La15Zn14B10Pd21 (Cmmm, No. 65) was studied in ML-DFT-r2SCAN, where its interband ε2 (1.5 eV) equals 22.2.

TaNb3Ir5Zn (P2/m) was studied in ML-DFT (LDA), where its volume equals 14.8 Å³ per atom.

Within ML-DFT-r2SCAN, NaBaBO3 (P21/c) is found to have an elastic constant (C12) of 46 GPa.

Within ML-r2SCAN+rVV10, Al2ZnSiSe6 (Pmn21, No. 31) is found to have a density of 4.19 g/cm³.